Learned estimates of DFT results for real and hypothetical materials (not first-principles results):

| formula | symmetry | functional | electronic permittivity |
|---|---|---|---|
| cubic Co2MnO4 | Fd-3m | ML-DFT-HSE06 | 5.34 |